Machine-learning estimates, not calculations

Q: What does estimated r²SCAN+rVV10 give for the MoC (10-11)/NdSe (100) interface?
A: The work of separation is 2.12 J/m².